ML-r2SCAN meta-GGA gives Sr$_{2}$LaScO$_{5}$ (#113) an electronic permittivity of 3.97.
ML-r2SCAN and HSE06 predicts that MnNi2As12S13 (Cmc21) has an electronic permittivity of 7.54.